W3O2Se4 (space group P-6m2), Se vacancy by ML-r2SCAN+rVV10 with HSE06 band edges (remark: further charges may be stable) -> transition level above valence band (0/-1) 1.21 eV
AuNbF6 (space group R-3) by ML-r²SCAN -> shear modulus 4.28 GPa
NaLa3CdO6 (space group R-3c) by ML-r²SCAN -> electronic permittivity 4.30
CaTeO4 (space group Pc) by ML-r²SCAN -> mean electron effective mass 0.58 electron masses
Tl2Ag2NpSe4 (space group C2/m), Ag antisite on the Tl site by ML-r2SCAN+rVV10 with HSE06 band edges (remark: further charges may be stable) -> transition level above valence band (0/-1) 1.20 eV
C8H7ClO (space group Cc) by ML-r2SCAN+rVV10 -> hole mass 7.5 m_e
chalcopyrite MgSnP2, temperature: 300 by ML-r²SCAN -> mean lattice thermal conductivity with one isotope of each element at 300 K by the Boltzmann equation in r2SCAN 21.4 W/(m K)
Na2LiAlP2 (space group Ibam), Mg substitutional on Na by ML-DD-RSH-CAM (remark: further charges may be stable) -> transition level above valence band (+1/0) 2.61 eV